A fitted model's guesses (not calculations).

Pa(SeO4)2F [P-3m1] was studied in ML-r2SCAN+SOC, where its conduction band spin-splitting energy equals 0.0 meV.
Within ML-r2SCAN with HSE06 band edges, a H interstitial in LiGeBO4 [I-4] (in the growth environment that most promotes this defect) (remark: further charges may be stable) is found to have a formation energy (charge -1, Fermi level at VBM) of 7.12 eV.
Within ML-r2SCAN+rVV10, Ca2PoF2 [I4/mmm] is found to have a DOS effective mass md* of the conduction band of 2.25 m0.
Within ML-r²SCAN, HfTaN2 [P4/mmm] is found to have an optical dielectric constant (real part, 633 nm) of -23.2.
magnesium titanium sulfide (MgTi2S5) [C2] was studied in ML-r2SCAN shifted to the HSE06 gap, where its predicted blueshift of the absorption onset from the bandgap equals 0.287 eV.
Sr on the Ag site in Ag2HgSnTe3S [Cm] (in the growth environment that most promotes this defect) was studied in ML-r2SCAN+rVV10 with HSE06 band edges (remark: further charges may be stable), where its formation energy (charge +1, Fermi level at VBM) equals 1.26 eV.
Within ML-r2SCAN+rVV10, HgC10N2H8Br2 [Cmmm] is found to have a m*_DOS,h of 2.91 m0.
Within ML-r²SCAN, silver thulium sulfide (Ag5TmS4) [Cmc2_1] is found to have a real part of the refractive index of 2.77.
Within ML-r²SCAN, hafnium manganese germanide (HfMnGe) [P-62m] is found to have a universal elastic anisotropy index of 0.38.
Within ML-HSE, Zr on the La site in LaPSe4 [I4_1/acd] (remark: further charges may be stable) is found to have a (1+/0) charge transition level below the CBM of 0.71 eV.
the Hf-Au compound HfAu2 [I4/mmm] was studied in ML-r²SCAN, where its ε2 at 633 nm equals 18.3.
the La-Pt-Zn-Sn compound LaPtZnSn2 [P4/nmm] was studied in ML-r²SCAN, where its volume per atom equals 23.3 Å³ per atom.
Within ML-r2SCAN+rVV10, Cs2PbI2Br2 [I4/mmm] is found to have an electron effective mass in the ab plane of 0.246 m0.
Bi2OS2 [P4/nmm] (at 300 K) was studied in ML-r2SCAN+rVV10, where its 100 × τ_4ph⁻¹/τ_total⁻¹ for heat-carrying modes equals 12.2.
Within ML-r²SCAN, yttrium manganese sulfide (Y7Mn2S2) [Imm2] is found to have a slope of ln(magnetic moment) vs. ln(volume) of 0.52.
Within ML-r2SCAN+rVV10, a-Al–Ti–O–N (32.6 at.% Al, 8.1 at.% Ti, 47.4 at.% O and 11.9 at.% N) (remark: a learned potential made the glass) is found to have an average distance between bonded atoms of 1.860 Å.
Within ML-r2SCAN+rVV10, NaSbS2 [Pnma] is found to have a κL,min of 0.505 W/(m·K).
a-ZrTiN (atomic ratio Zr:Ti:N = 39:17:44, ρ = 2.682 g/cm³) was studied in ML-r2SCAN with HSE06's shift (remark: a learned potential made the glass; this method failed a lab check), where its refractive index at 633 nm equals 2.572.
Ca4Pd [C2/m] was studied in ML-r²SCAN, where its universal elastic anisotropy index equals 0.84.
SrY3Si4Ni4Pd5 [P1] was studied in ML-r²SCAN, where its hydrostatic bulk modulus equals 124 GPa.
Ba2Bi19Sb6 [P1] was studied in ML-r2SCAN+rVV10, where its g(EF) equals 0.343 per eV per atom.
the Ca-Zn-Cu-Au compound CaZn3Cu2Au7 [P4/m] was studied in ML-r²SCAN, where its imaginary part of the interband dielectric function at 0.5 eV equals 108.
lithium titanium fluoride (Li3TiF7) [Cm] was studied in ML-r2SCAN+SOC, where its VB spin splitting equals 0.08 meV.
Ra3CaNb4Cu4O6 [I4mm] was studied in ML-r²SCAN, where its total density of states (TDOS) at EF equals 0.331 per eV per atom.
Within ML-r2SCAN+U, CoU2O6 [P321] is found to have an energy advantage of parallel spin alignment over the best alternative arrangement of -2 meV per magnetic atom.
Ta(CN2)N [C2/m] was studied in ML-r2SCAN+rVV10, where its predicted smallest direct gap equals 1.59 eV.
Within ML-r²SCAN, the Ti-Ni-Sc compound Ti3Ni4Sc4 [I-43m] is found to have an optical dielectric constant (real part, 633 nm) of 1.5.
Ni2Si(100)/hexagonal BN(0001), lattice match 2 was studied in ML-r2SCAN+rVV10, where its interface dipole potential step ΔV equals 1.18 eV.
Within ML-r2SCAN+U and PBEsol+U, Sr2CrSnO6 [I4/mmm] is found to have a lattice contribution to the permittivity ε_latt of 26.7.
Within ML-r²SCAN, the Ti-In-Zn compound TiInZn11 [C2/m] is found to have an imaginary part of the interband dielectric function at 2 eV of 37.1.
Within ML-r²SCAN, barium tantalum titanium nitride (Ba3TaTi3N8) [P6_3/mmc] is found to have a g(EF) of 0.266 per eV per atom.
iridium selenide (IrSe2) [Pbca] was studied in ML-r2SCAN+rVV10 shifted to the HSE06 gap, where its ideal solar cell efficiency for a 0.5 μm thick absorber with direct absorption only equals 22.1 %.